{"formula": "Ru₂Po₃", "sg": "Pbcn, #60", "case": "neutral Ru vacancy (V_Ru), under ruthenium-rich conditions", "xc": "ML-r²SCAN", "formation energy [eV]": 0.32}
{"formula": "ferroelectric orthorhombic HfO₂(100) covered by Ca₃BN₃(110)", "xc": "ML-r²SCAN+rVV10 with HSE06 band edges", "valence offset (film less substrate) [eV]": 3.59}